Rough figures, taken from calculations and perturbed at random

formula  symmetry  case  functional  remark  result
GaN  -  Li incorporated on the Ga sublattice neighboring O incorporated on the N sublattice  approximate hybrid DFT (HSE06)  -  transition level ε(+/0) measured from the VBM -0.06 eV
monoclinic ZrHfO4  #7  Al incorporated on the Hf sublattice neighboring W incorporated on the Hf sublattice, ordered alloy structure  approximate hybrid DFT (HSE06)  some electrons of Al_Hf–W_Hf(-4) may be the host's own; Al_Hf–W_Hf(-4) may not be converged; some electrons of W_Hf(-3) may be the host's own  association energy (positive if bound) for Al_{Hf}[-] + W_{Hf}[3-] -> (Al_{Hf}-W_{Hf})[4-] -0.27 eV
sapphire (Al2O3)  -  Ga incorporated on the Al sublattice neighboring Mg incorporated on the Al sublattice  approximate hybrid DFT (HSE06)  -  transition level ε(2+/+) measured from the VBM -0.21 eV
β-Si3N4  #176  Hf incorporated on the Si sublattice neighboring Mg incorporated on the Si sublattice  approximate hybrid DFT (HSE06)  -  association energy (positive if bound) for Fermi level in the middle of the gap 0.15 eV
quartz (SiO2)  #154  As incorporated on the Si sublattice neighboring C incorporated on the Si sublattice  approximate hybrid DFT (HSE06)  -  association energy (positive if bound) for As_{Si}[+] + C_{Si}[0] -> (As_{Si}-C_{Si})[+] 0.69 eV
cubic CaF2  #225  La incorporated on the Ca sublattice neighboring O incorporated on the F sublattice  approximate hybrid DFT (HSE06)  -  association energy (positive if bound) for La_{Ca}[+] + O_{F}[0] -> (La_{Ca}-O_{F})[+] 0.07 eV
cubic Al5Y3O12  #230  migration of the La interstitial, garnet, charge state +3  approximate hybrid DFT (HSE06)  r2SCAN's barrier changed by -0.34 eV from the smaller supercell to the larger, so it may not be converged in the cell's size; In r2SCAN a form with the displaced host atom further from the guest, or the host further rearranged, lies up to 0.4 eV below the lowest compact form  three-dimensional migration energy 1.69 eV
zinc blende SiGe  -  Ge monovacancy neighboring an O interstitial, ordered alloy structure  approximate hybrid DFT (HSE06)  the host may rearrange around v_Ge–O_i(-1); v_Ge–O_i can rearrange into a lower defect  acceptor ionization energy (0/-) 0.73 eV
hexagonal La2O3  P-3m1  Al on La's site next to Zr on La's site  approximate hybrid DFT (HSE06)  the host may rearrange around Al_La–Zr_La(+2)  association energy (positive if bound) for Al_{La}[+] + Zr_{La}[+] -> (Al_{La}-Zr_{La})[2+] 0.54 eV
rhombohedral YOF  #166  diffusion of the La_{Y}-V_{Y} complex, rhombohedral, charge state -3  approximate DFT (r2SCAN)  -  2D migration barrier in the (0 0 1) plane 3.3 eV
cubic In2O3  -  Si incorporated on the In sublattice neighboring an In monovacancy  approximate hybrid DFT (HSE06)  the host may rearrange around Si_In–v_In(+1)  association energy (positive if bound) for Fermi level in the middle of the gap 1.26 eV
zircon-type ZrSiO4  -  N incorporated on the O sublattice  approximate hybrid DFT (HSE06)  -  acceptor ionization energy (0/-) 3.28 eV
monoclinic ZrO2  #14  Mg incorporated on the Zr sublattice neighboring Nb incorporated on the Zr sublattice  approximate hybrid DFT (HSE06)  the host may rearrange around Mg_Zr–Nb_Zr(+1)  association energy (positive if bound) for Mg_{Zr}[0] + Nb_{Zr}[+] -> (Mg_{Zr}-Nb_{Zr})[+] 0.12 eV
cubic diamond (C)  -  substitutional Mg dopant neighboring a vacancy  approximate hybrid DFT (HSE06)  -  association energy (positive if bound) for neutral pair from neutral constituents 9.27 eV
quartz-type GeO2  -  Si incorporated on the Ge sublattice neighboring a Ge monovacancy  approximate hybrid DFT (HSE06)  Si_Ge–v_Ge(0) has rearranged away from the named sites; the host may rearrange around Si_Ge–v_Ge(0); the host may rearrange around Si_Ge–v_Ge(-2); Si_Ge–v_Ge can rearrange into a lower defect  transition level ε(0/2-) measured from the VBM 3.84 eV
Cu  -  diffusion of the Nb_{Cu}-V_{Cu} complex  approximate DFT (r2SCAN)  -  three-dimensional migration energy 0.6 eV
GaSb  -  diffusion of the Sn_{Ga}-V_{Ga} complex, charge state -2  approximate DFT (r2SCAN)  -  three-dimensional migration energy 2.49 eV
beta-Ga2O3  C2/m  N on O's site  approximate hybrid DFT (HSE06)  -  transition level ε(2+/+) measured from the VBM 1.02 eV
rutile SnO2  P42/mnm  Al on Sn's site next to N on O's site  approximate hybrid DFT (HSE06)  -  association energy (positive if bound) for Al_{Sn}[-] + N_{O}[0] -> (Al_{Sn}-N_{O})[-] 0.16 eV
InGaZnO4  P2/m  Be migration by the interstitial mechanism, ordered crystalline, charge +2  approximate DFT (r2SCAN)  -  migration energy barrier along the [0 1 0] direction 0.94 eV
Si  -  substitutional Ga dopant neighboring a substitutional Ga dopant  approximate hybrid DFT (HSE06)  -  association energy (positive if bound) for neutral pair from neutral constituents 0.62 eV
3C-SiC  -  N incorporated on the C sublattice neighboring a Si monovacancy  approximate hybrid DFT (HSE06)  v_Si can rearrange into a lower defect  association energy (positive if bound) for neutral pair from neutral constituents 2.68 eV
InP  -  Be incorporated on the In sublattice neighboring S incorporated on the P sublattice  approximate hybrid DFT (HSE06)  -  association energy (positive if bound) for neutral pair from neutral constituents 2.29 eV
cuprite (Cu2O)  -  Cl incorporated on the O sublattice neighboring Zn incorporated on the Cu sublattice  approximate hybrid DFT (HSE06)  Cl_O–Zn_Cu(+2) is lower with its parts further apart  association energy (positive if bound) for Fermi level at the valence band maximum -1 eV